Estimated by a model fitted to DFT

When the cubic RbCaF3(110)/cubic GaAs(110) interface is calculated with ML-predicted r²SCAN+rVV10, the work of separation is 0.7 J/m².
When the hexagonal Zn(0001)/trigonal AgScSe2(10-12) interface is calculated with ML-predicted r²SCAN+rVV10 (remark: this method failed a lab check: work of separation), the work of separation is 0.7 J/m².
We ran ML-predicted r²SCAN+rVV10 on Pnma Sr2Sn(001) on Pnma SrCaSi(100) and found that its work of separation is 0.9 J/m².
We ran ML-predicted r²SCAN+rVV10 on the hexagonal NbGe2(0001)/trigonal MgBr2(0001) interface (remark: this method failed a lab check: work of separation) and found that its work of separation is 0.4 J/m².
When the SiO2(101) (P41212)/trigonal Ge2Sb2Te5(0001) interface is calculated with ML-predicted r²SCAN+rVV10, the work of separation is 0.7 J/m².
When P-3m1 Sc2C(0001) on Fd-3m CoCr2O4(111) is calculated with ML-predicted r²SCAN+rVV10 (remark: this method failed a lab check: work of separation), the work of separation is 3.2 J/m².
We ran ML-predicted r²SCAN+rVV10 on the monoclinic Ta2Se3(10-1)/trigonal ZrTe2(0001) interface and found that its work of separation is 0.3 J/m².
We ran ML-predicted r²SCAN+rVV10 on Os(0001) on Mo2N(100) (anti-anatase structure) (remark: this method has passed no lab check, and failed one on pairs that react) and found that its work of separation is 4.4 J/m².
We ran ML-predicted r²SCAN+rVV10 on the orthorhombic Ir2Si(100)/cubic GaAs(100) interface (remark: this method failed a lab check: work of separation) and found that its work of separation is 2.9 J/m².
We ran ML-predicted r²SCAN+rVV10 on the tetragonal TiAlN2(001) [rock salt (100)]/rhombohedral Sb2TeSe2(0001) interface (remark: this method failed a lab check: work of separation) and found that its work of separation is 0.9 J/m².
We ran ML-predicted r²SCAN+rVV10 on the tetragonal Hf3Si2(110)/tetragonal WSi2(001) interface and found that its work of separation is 4.3 J/m².
When the Ca(111)/NaTaO3(001) interface is calculated with ML-predicted r²SCAN+rVV10 (remark: this method failed a lab check: a work of adhesion's change between two substrates), the work of separation is 1.6 J/m².
When the cubic Mo(100)/tetragonal RuIn3(001) interface is calculated with ML-predicted r²SCAN+rVV10 (remark: this method failed a lab check: work of separation), the work of separation is 3 J/m².
When Fm-3m SrO(100) on Pnma Cs2S(100) is calculated with ML-predicted r²SCAN+rVV10, the work of separation is 0.3 J/m².
We ran ML-predicted r²SCAN+rVV10 on the cubic DyH2(111)/cubic Nb(110) interface and found that its work of separation is 2.3 J/m².
When the hexagonal Be(10-10)/hexagonal Ru2B3(10-12) interface is calculated with ML-predicted r²SCAN+rVV10, the work of separation is 4.2 J/m².